Compound  Space group  Functional  Density [g/cm³]
SnBaS₃  Cmc2₁, no. 36  ML-r²SCAN  4.49
BiSiTe₃  P-31m, no. 162  ML-HSE06+D3  6.49
Mo₂Ti₂Hf₃₂C₃₅  P31m, no. 157  ML-r²SCAN  12.3
Bi₈Ti₁₆Ta₂₈Cs  Amm2, no. 38  ML-r²SCAN  11.5